Neural-network predictions (not simulated directly):

Sr2Zr5CuC2S7 (space group C2/m)
functional: ML-HSE
predicted E_gap: 0.0 eV

CSN3 (space group I212121, No. 24)
functional: ML-HSE
remark: without LO-TO splitting
highest phonon wavenumber at q = 0 (without LO–TO splitting): 2128 cm^-1

body-centered cubic Ti, dilute limit of Cu doping
functional: ML-r²SCAN
dissolution energy from the elemental solute: 0.2 eV

orthorhombic ZnAs, at T = 300 K
functional: ML-r²SCAN
monoisotopic lattice thermal conductivity: 3 W m-1 K-1

monolayer MoSi2N4 on Ti3C2Cl2
functional: ML-r²SCAN+rVV10 with HSE06 band edges
remark: this method failed a lab check
n-type Schottky barrier: 1.2 eV

ordered W0.5Mo0.5S2 (space group P-3m1, No. 164), Nb-on-W substitution (NbW), at the defect's most favorable μ limit
functional: ML-r²SCAN+rVV10 with HSE06 band edges
remark: further charges may be stable
defect formation energy E^f for a mid-gap Fermi level: -0.4 eV

AgAuF4(100) (I4/mcm) grown on WO3(001) (P4/nmm)
functional: ML-r²SCAN+rVV10
remark: this method failed a lab check
work of separation W_sep: 0.5 J/m^2

Y in Au at 700 K
functional: ML-r²SCAN
grain-boundary segregation free energy ΔG_seg: -0.4 eV

La2SnSe (space group R-3m), (0001) surface
functional: ML-r²SCAN+rVV10
electron work function: 3.9 eV

PbReO4F (space group C2/m)
functional: ML-r²SCAN+rVV10
E_f: -1.9 eV per atom

KTaO3/NaSbO3 heterostructure (substrate: SrHfO3(001))
functional: an ML model of a dielectric-dependent hybrid with spin–orbit coupling
remark: this method failed a lab check
CBO (second layer − the first layer): -1.5 eV

Zn(NO3)2·2H2O (space group P21/c, No. 14)
functional: ML-HSE
predicted E_gap: 5.4 eV

β-SiB3, Nb-on-Si substitution (NbSi)
functional: ML-HSE
remark: further charges may be stable
ε(0/−1) − Ev: 1.8 eV

Ru(10-11)–single-layer SnS2 interface
functional: ML-r²SCAN+rVV10
rigid work of separation: 7.2 J/m^2

(01-12) SnTe3 surface (space group R-3m, No. 166)
functional: ML-r²SCAN+rVV10
γ_surf: 0.3 J/m^2

NaZr9SnS5 (space group Amm2)
functional: ML-r²SCAN+rVV10
shear modulus: 57 GPa